Machine-learning estimates, not calculations

Within surrogate HSE06, the 1NN complex of S on the Si sublattice with one Sn atom in place of a host C atom in 4H-SiC is found to have a reaction energy gain for S_Si(0) + Sn_C(0) → S_Si–Sn_C(0) of 1.26 eV.